ML-r2SCAN+U gives Ag2FeCl4 (Pbam) an effective mass of a hole (m*_h) of 5.1 mₑ.

ML-r2SCAN gives Ba2ZrTiS6 (R-3m) an effective mass of a hole (m*_h) of 0.71 mₑ.

ML-r2SCAN+rVV10 predicts that monoclinic C₁₅H₁₈O₂S (P2₁) has an effective mass of a hole (m*_h) of 10.4 mₑ.

ML-r2SCAN+rVV10 gives Ta(SeH)Se (P21/m) an effective mass of a hole (m*_h) of 0.83 mₑ.

ML-r2SCAN+U predicts that monoclinic Fe₂ZnZrSrF₁₄ (P2₁/c) has an effective mass of a hole (m*_h) of 19.8 mₑ.

ML-r2SCAN+rVV10 predicts that monoclinic SnBi₄Se₇ (P2₁/m) has an effective mass of a hole (m*_h) of 0.84 mₑ.

ML-r2SCAN gives orthorhombic GaLiKCsO₃ (Pmn2₁) an effective mass of a hole (m*_h) of 8.1 mₑ.

ML-r2SCAN+rVV10 gives cubic BiNaSe₂ (Fd3̄m) an effective mass of a hole (m*_h) of 1.21 mₑ.

ML-r2SCAN gives CsK2LaF6 (F-43m) an effective mass of a hole (m*_h) of 8.4 mₑ.

ML-r2SCAN predicts that tetragonal ZrTmLiSe₄ (P4₁22) has an effective mass of a hole (m*_h) of 0.82 mₑ.

ML-r2SCAN predicts that tetragonal TaHfInO₆ (P4₂nm) has an effective mass of a hole (m*_h) of 1.96 mₑ.

ML-r2SCAN+rVV10 gives triclinic C₁₃H₁₇BeCl₂N₂SePtS (P1̄) an effective mass of a hole (m*_h) of 10.9 mₑ.

ML-r2SCAN+U predicts that orthorhombic MnBaO₂Cl (Cmcm) has an effective mass of a hole (m*_h) of 5.8 mₑ.

ML-r2SCAN+U predicts that NaFe5O8 (C2/m) has an effective mass of a hole (m*_h) of 2.39 mₑ.

ML-r2SCAN predicts that monoclinic ZrFe₂O₅ (C2/c) has an effective mass of a hole (m*_h) of 2.66 mₑ.

ML-r2SCAN+U gives monoclinic NiCuLa₂O₅ (C2/c) an effective mass of a hole (m*_h) of 1.24 mₑ.

ML-r2SCAN+rVV10 predicts that rhombohedral ScDy₃Na₄O₈ (R3̄m) has an effective mass of a hole (m*_h) of 2.23 mₑ.

ML-r2SCAN+rVV10 gives triclinic C₁₁H₁₆Cl₂N₂OFeP (P1̄) an effective mass of a hole (m*_h) of 23.7 mₑ.

ML-r2SCAN gives orthorhombic RePbO₄Cl (Pmn2₁) an effective mass of a hole (m*_h) of 2.61 mₑ.

ML-r2SCAN+rVV10 gives triclinic Ga₂CaSi₂O₈ (P1̄) an effective mass of a hole (m*_h) of 8.7 mₑ.

ML-r2SCAN+rVV10 predicts that monoclinic Fr₄Ge₂AsP₃ (Pm) has an effective mass of a hole (m*_h) of 1.14 mₑ.

ML-r2SCAN gives monoclinic Zn₂CdK₂O₄ (C2/m) an effective mass of a hole (m*_h) of 2.17 mₑ.

ML-r2SCAN+rVV10 predicts that triclinic CrSrSiO₄ (P1̄) has an effective mass of a hole (m*_h) of 11.8 mₑ.

ML-r2SCAN gives monoclinic TaPrLi₆O₁₀ (C2/c) an effective mass of a hole (m*_h) of 3.6 mₑ.

ML-r2SCAN gives trigonal TaSnInO₆ (P312) an effective mass of a hole (m*_h) of 3.3 mₑ.

ML-r2SCAN gives triclinic Al₃Lu₂LaF₁₈ (P1) an effective mass of a hole (m*_h) of 26.1 mₑ.

ML-r2SCAN gives orthorhombic KRaP (Pnma) an effective mass of a hole (m*_h) of 1.24 mₑ.

ML-r2SCAN predicts that monoclinic AgNa₂P₂O₇ (C2/c) has an effective mass of a hole (m*_h) of 8.9 mₑ.

ML-r2SCAN predicts that Rb2KCe3O12 (R-3m) has an effective mass of a hole (m*_h) of 5.2 mₑ.

ML-r2SCAN+rVV10 gives tetragonal CdAgLiTe₂ (I4̄m2) an effective mass of a hole (m*_h) of 0.60 mₑ.

ML-r2SCAN gives triclinic AlScMgSiC₃ (P1) an effective mass of a hole (m*_h) of 0.84 mₑ.

ML-r2SCAN+rVV10 gives triclinic NbRbFr₂Te₇S₆ (P1) an effective mass of a hole (m*_h) of 2.60 mₑ.